## Zn3TeS2 (Cc)
ML-HSEsol results
electronic permittivity: 6.1

## As₆Ir₂O₉S₉ (P6₃/m)
ML-HSE06 hybrid DFT results
electronic permittivity: 4.5

## Bi3TaO7 (P-1)
ML-r2SCANh results
electronic permittivity: 5.5

## BiGa₄In₁₂P₁₅ (Cmc2₁)
ML-HSE06 hybrid DFT results
electronic permittivity: 10

## FeLaO₆SnZn (Pc)
ML-HSE06 hybrid DFT results
electronic permittivity: 4.4

## Cu₁₆Mo₇O₃₂Ru (P1)
ML-HSE06 hybrid DFT results
electronic permittivity: 5.1

## Ac₂O₆TiZn (P4̄m2)
ML-HSE06 hybrid DFT results
electronic permittivity: 4.6

## As₂In₉Sb₃Se₂Te₇ (P1)
ML-r2SCAN+rVV10 and PBEsol+U results
electronic permittivity: 13